A fitted model's guesses for materials that may not exist (not first-principles results)

We ran ML-r²SCAN+rVV10 on F-43m InP(110) on Pm-3m SrTl(110) (remark: this method failed a lab check) and found that its W_sep is 1.35 J m-2.
We ran ML-r²SCAN+rVV10 on silica (100) [P4₁2₁2] covered by lithium phosphate (100) (remark: this method failed a lab check) and found that its W_sep is 2.04 J m-2.
When P42/mnm TiO2(100) on Fm-3m SrF2(111) is calculated with ML-r²SCAN+rVV10 (remark: this method failed a lab check), the W_sep is 0.75 J m-2.
We ran ML-r²SCAN+rVV10 on Pnma SrRuO3(100) on P-4m2 InGaP2(112) [zincblende (110)] (remark: this method failed a lab check) and found that its W_sep is 1.67 J m-2.
When magnesium antimonide (101̄1) covered by molybdenum (100) is calculated with ML-r²SCAN+rVV10 (remark: this method failed a lab check), the W_sep is 2.32 J m-2.
When thorium monophosphide (100) covered by cubic zirconia (111) is calculated with ML-r²SCAN+rVV10 (remark: this method failed a lab check), the W_sep is 1.29 J m-2.
When titanium dioxide (100) [P4₂/mnm] covered by titanium monosilicide (001) is calculated with ML-r²SCAN+rVV10 (remark: this method failed a lab check), the W_sep is 1.48 J m-2.
We ran ML-r²SCAN+rVV10 on niobium phosphide (101) covered by titanium aluminide (101) (remark: this method failed a lab check) and found that its W_sep is 3.61 J m-2.
When rhodium (100) covered by platinum (110), lattice match 2 is calculated with ML-r²SCAN+rVV10 (remark: this method failed a lab check), the W_sep is 4.81 J m-2.
We ran ML-r²SCAN+rVV10 on ceria (110) covered by silver (110) (remark: this method failed a lab check) and found that its W_sep is 1.04 J m-2.
When lead selenide (100) covered by tantalum pentoxide (100) is calculated with ML-r²SCAN+rVV10 (remark: this method failed a lab check), the W_sep is 0.50 J m-2.
We ran ML-r²SCAN+rVV10 on silica (101) [I4̄2d] covered by trititanium aluminide (0001), lattice match 2 (remark: this method failed a lab check) and found that its W_sep is 3.01 J m-2.
We ran ML-r²SCAN+rVV10 on hafnium digermanide (001) covered by nickel subsulfide (101̄1), lattice match 3 (remark: this method failed a lab check) and found that its W_sep is 1.62 J m-2.
We ran ML-r²SCAN+rVV10 on silica (101) [I4̄2d] covered by CaZnF₄ (112) (remark: this method failed a lab check) and found that its W_sep is 2.29 J m-2.
We ran ML-r²SCAN+rVV10 on t-ZrO₂ (001) covered by platinum manganese (001) (remark: this method failed a lab check) and found that its W_sep is 1.74 J m-2.
We ran ML-r²SCAN+rVV10 on R-3c AlF3(01-12) on P42/m PdS(001) (remark: this method failed a lab check) and found that its W_sep is 0.43 J m-2.